Machine-learning estimates, not calculations

formula; method; remark; work of separation [J/m²]
antiperovskite Ti3InN(100)/orthorhombic Sr2Ta2O7(010); estimated r2SCAN+rVV10; this method failed a lab check: work of separation; 1.5
Fm-3m K2Se(111) on P-3m1 MgI2(0001); estimated r2SCAN+rVV10; -; 0.16
tetragonal CuAu(001)/cubic CoSi(100); estimated r2SCAN+rVV10; -; 3.34
tetragonal TiAl(001)/tetragonal Ga2Te5(100); estimated r2SCAN+rVV10; this method failed a lab check: work of separation; 2.75
cubic CoSi(100)/antifluorite Ir2P(100); estimated r2SCAN+rVV10; -; 4.66
cubic K2PdCl6(111)/hexagonal Sc2O2S(0001); estimated r2SCAN+rVV10; -; 0.48
Pm-3m Fe4N(110) on Fd-3m La2Zr2O7(110); estimated r2SCAN+rVV10; this method failed a lab check: work of separation; 1.32
cubic V3Ge(111)/hexagonal MoSe2(0001); estimated r2SCAN+rVV10; this method failed a lab check: work of separation; 1.44
orthorhombic Cu3Ge(001)/cubic Fe(111); estimated r2SCAN+rVV10; -; 3.35
D03 Fe3Al(100)/bcc V(100); estimated r2SCAN+rVV10; -; 6.09
Cmcm Pd3S(001) on Cmcm ScGe(111); estimated r2SCAN+rVV10; -; 2.65
D03 Fe3Al(110)/tetragonal Ba2CaWO6(110); estimated r2SCAN+rVV10; this method failed a lab check: work of separation; 1.6
rutile RuO2(101)/rhombohedral LaCuO2(11-20); estimated r2SCAN+rVV10; this method failed a lab check: work of separation; 0.98
orthorhombic Gd3GaO6(110)/orthorhombic K2PtS2(001); estimated r2SCAN+rVV10; -; 0.91
cubic Ba3SnO(110)/cubic Gd2O3(110); estimated r2SCAN+rVV10; this method failed a lab check: work of separation; 1.27
cubic CoSi2(110)/NaTl-type LiGa(111); estimated r2SCAN+rVV10; -; 1.64
hcp Tl(0001)/cubic BaF2(111); estimated r2SCAN+rVV10; this method failed a lab check: work of separation; 0.32
trigonal La2O3(01-11)/cubic Li2Te(111); estimated r2SCAN+rVV10; -; 0.7
tetragonal V5Si3(101)/monoclinic InTaO4(010); estimated r2SCAN+rVV10; this method failed a lab check: work of separation; 2.6
monoclinic Ni5Ge3(100)/cubic ScPdSb(110); estimated r2SCAN+rVV10; this method failed a lab check: work of separation; 2.57
hexagonal NbAu2(11-20)/tetragonal PbTiO3(100); estimated r2SCAN+rVV10; this method failed a lab check: work of separation; 1.64
Sc(0001) on Nb2C(01−12); estimated r2SCAN+rVV10; this method has passed no lab check, and failed one on pairs that react; 3.31
fcc Al(111)/tetragonal Ta2Ni(211); estimated r2SCAN+rVV10; -; 4.16
I41md NbAs(001) on I-4 BPO4(100); estimated r2SCAN+rVV10; this method failed a lab check: work of separation; 1.14
I4/mmm TaNi2(110) on Pm-3m TbHg(111); estimated r2SCAN+rVV10; -; 3.14
Fm-3m NbN(100) on I4/mmm VNi3(001); estimated r2SCAN+rVV10; -; 3.16
tetragonal Ni3P(100)/hexagonal C(0001); estimated r2SCAN+rVV10; -; 0.73
Im-3m W(100) on Pm-3m LuMg(111); estimated r2SCAN+rVV10; -; 3.92
cubic YIr2(100)/spinel MgSc2S4(100); estimated r2SCAN+rVV10; this method failed a lab check: work of separation; 2.39
orthorhombic BaSiO3(001)/rosiaite-type PbSb2O6(11-20); estimated r2SCAN+rVV10; -; 1.11
bcc Na(110)/pyrite-type PdAs2(110); estimated r2SCAN+rVV10; -; 1.43
orthorhombic Ru4Si3(001)/hexagonal AlB2(10-11); estimated r2SCAN+rVV10; -; 3.37